Surrogate-model predictions

Calculations on cubic Cu (100) on a monoclinic Y2Si2O7 (010) substrate with ML-estimated r2SCAN+rVV10 (remark: this method failed a lab check: work of separation) yield a work of separation of 1 J/m².

Calculations on cubic GaN (110) on an orthorhombic Li3PO4 (100) substrate with ML-estimated r2SCAN+rVV10 yield a work of separation of 0.6 J/m².

Calculations on Fm-3m Ca(110) on Ia-3 La2O3(110) with ML-estimated r2SCAN+rVV10 (remark: this method failed a lab check: work of separation) yield a work of separation of 1.4 J/m².

With ML-estimated r2SCAN+rVV10, we obtain for P4/mmm FePt(001) on P6/mmm ThNi2(10-10) a work of separation of 4.7 J/m².

Calculations on P-3m1 Ag2BaS2(10-11) on Ima2 Sr2In2O5(100) with ML-estimated r2SCAN+rVV10 yield a work of separation of 0.9 J/m².

With ML-estimated r2SCAN+rVV10, we obtain for Pm-3m HfRu(100) on Aea2 Si2CN4(100) (remark: this method failed a lab check: work of separation) a work of separation of 2.7 J/m².

With ML-estimated r2SCAN+rVV10, we obtain for K(110) on SrHfO3(001) (orthorhombic perovskite structure) (remark: this method failed a lab check: a work of adhesion's change between two substrates) a work of separation of 0.6 J/m².

With ML-estimated r2SCAN+rVV10, we obtain for cubic HoMg (110) on a rhombohedral PtCoO2 (0001) substrate a work of separation of 5.8 J/m².